Surrogate-model predictions

Q: What does ML-estimated HSE06 give for Al on Ti's site next to Hf on Ti's site in rutile TiO2 in P42/mnm?
A: The complex binding energy with E_F at the host's own trapped hole's level is 0.04 eV.

Q: What does ML-predicted HSE06 give for an empty Zn lattice site immediately neighbouring Be on the Zn sublattice in wurtzite ZnO?
A: The binding energy (attraction positive) for Be_Zn(0) + v_Zn(-1) → Be_Zn–v_Zn(-1) is 0.46 eV.

Q: What does ML-estimated HSE06 give for the 1NN complex of one Li atom in place of a host Ga atom with the Hf-on-Ga substitution in wurtzite GaN?
A: The binding energy in the neutral charge state is 3.36 eV.

Task: estimate the surrogate HSE06 result for Bi occupying one Si site paired with the V_Si defect at nearest-neighbour distance in 4H-SiC.
Answer: binding energy (positive if they attract) (Bi_Si(+1) + v_Si(0) → Bi_Si–v_Si(+1)) 0.54 eV

Task: estimate the ML-estimated HSE06 result for the F_O-Li_i complex in alpha-Al2O3.
Answer: binding energy (positive if they attract) (F_O(+1) + Li_i(+1) → F_O–Li_i(+2)) -0.42 eV

Task: estimate the ML-estimated HSE06 result for the nearest-neighbour configuration of a vacancy on the La sublattice and the Al_La substitutional defect in rhombohedral LaAlO3.
Answer: complex binding energy for total charge 0 0.75 eV

Q: What does estimated HSE06 give for a missing Ge atom beside substitutional Ti on the Ge sublattice in rutile GeO2?
A: The binding energy (positive if they attract) (Ti_Ge(0) + v_Ge(-4) → Ti_Ge–v_Ge(-4)) is 0.56 eV.

Q: What does ML-HSE06 give for the Pd-on-C substitution adjacent to La at a site normally held by C in diamond (C)?
A: The reaction energy gain for La_C(-1) + Pd_C(0) → La_C–Pd_C(-1) is 3.19 eV.